Surrogate-model predictions

α-quartz SiO2 (P3221), Nb substituting for Si and Al occupying one Si site side by side by surrogate HSE06 (remark: shallow levels aren't counted) -> transition level above valence band (0/-1) 5.65 eV
4H-SiC, substitutional Mn on the Si site in the first coordination shell of the Pt_C substitutional defect by estimated HSE06 (remark: shallow levels aren't counted) -> +2/+1 level relative to the VBM 0.44 eV
diamond cubic Si, Pd-on-Si substitution and the Ba-on-Si substitution on neighbouring sites by surrogate HSE06 (remark: shallow levels aren't counted) -> 0/-1 level, VBM-referenced 1.06 eV
anatase TiO2, 1NN complex of the Te_O substitutional defect with an interstitial Ni atom by ML-estimated HSE06 (remark: shallow levels aren't counted) -> +4/+2 charge-state transition energy above the VBM 1.83 eV
baddeleyite-type HfO2, Se on the O site next to an O interstitial by surrogate HSE06 (remark: shallow levels aren't counted) -> ε(0/-2) − E_V 3.05 eV
HfZrO4 (Pc), N on the O site paired with a Mn_i interstitial, an ordered alloy by surrogate HSE06 (remark: shallow levels aren't counted) -> -1/-2 thermodynamic level (from VBM) 4.73 eV
bixbyite In2O3, Mo in place of one In atom next to P on the In site by ML-estimated HSE06 (remark: shallow levels aren't counted) -> thermodynamic +5/+4 level above the valence band 1.18 eV
cubic BN, nearest-neighbor pair of an extra, interstitial nickel atom and sulfur in place of one nitrogen atom by ML-HSE06 (remark: shallow levels aren't counted) -> location of ε(+1/0) above the valence band edge 4.25 eV
rutile SnO2, 1NN complex of the Ca_Sn substitutional defect with an extra Ni atom between lattice sites by surrogate HSE06 (remark: shallow levels aren't counted) -> energy of the +1/0 transition above the valence band top 1.09 eV
molybdenite (MoS2) (P63/mmc), nearest-neighbour pair of the Ga_Mo substitutional defect and the Ga-on-Mo substitution by ML-predicted HSE06 (remark: shallow levels aren't counted) -> transition level above valence band (-1/-2) 0.49 eV
sapphire (Al2O3), extra Na atom between lattice sites paired with Mg occupying one Al site at nearest-neighbour distance by ML-predicted HSE06 (remark: shallow levels aren't counted) -> thermodynamic +2/+1 level above the valence band 0.01 eV
wurtzite AlN, V_N-Co_i pair by estimated HSE06 (remark: shallow levels aren't counted) -> position of the +2/+1 level above the VBM 2.81 eV
Si2N2O (Cmc21), B occupying one Si site and the Ba-on-Si substitution on neighbouring sites by estimated HSE06 (remark: shallow levels aren't counted) -> thermodynamic 0/-1 level above the valence band 1.66 eV
zinc-blende InP, vacancy of In next to interstitial F by surrogate HSE06 (remark: shallow levels aren't counted) -> position of the -1/-2 level above the VBM 0.89 eV
bulk 2H-WSe2, Li-on-W substitution next to a single P atom replacing W by estimated HSE06 (remark: shallow levels aren't counted) -> thermodynamic -1/-2 level above the valence band 0.74 eV
β-Si3N4, Li_Si substitution beside a Be atom occupying a Si site by ML-estimated HSE06 (remark: shallow levels aren't counted) -> -4/-5 level relative to the VBM 3.7 eV